Machine-learning estimates, not calculations

According to estimated HSE06, one Al atom in place of a host Zr atom immediately neighbouring a single S atom replacing O in monoclinic ZrO2 [P21/c] has a Fermi-level-dependent binding energy at mid-gap of 1.24 eV.

According to ML-predicted HSE06, one Hf atom in an interstitial position immediately neighbouring the Fe_i defect in HfO2 [Pca21] has a binding energy, neutral complex from neutral partners of 0.78 eV.

According to estimated HSE06, a nearest-neighbor pair of a Ca_Al substitution and an As_O substitution in θ-Al2O3 has a binding energy (positive if they attract) (Fermi level at the valence band's top) of 3.28 eV.

At the ML-predicted r2SCAN level, vacancy-mediated Zr diffusion in SiC [F-43m] (3C, on Si's site, paired with a vacancy of Si, charge +4) shows a hopping barrier for long-range diffusion of 5.22 eV.

At the ML-HSE06 level, Zr at a site normally held by Si as a nearest neighbour of an extra N atom between lattice sites in quartz (SiO2) [P3221] shows a complex binding energy with E_F at mid-gap of 0.54 eV.

According to estimated HSE06, P occupying one Si site directly beside one Ga atom in place of a host Si atom in silicon has a Fermi-level-dependent binding energy at the valence band's top of 0.78 eV.

According to estimated HSE06, W substituting for Ti beside F substituting for O in anatase TiO2 [I41/amd] has a binding energy (positive if they attract) (F_O(+1) + W_Ti(+2) → F_O–W_Ti(+3)) of -0.31 eV.

According to ML-predicted HSE06, the Al_In-Al_In pair in cubic InP [F-43m] has a binding energy (positive if they attract) (Al_In(0) + Al_In(0) → Al_In–Al_In(0)) of -0.1 eV.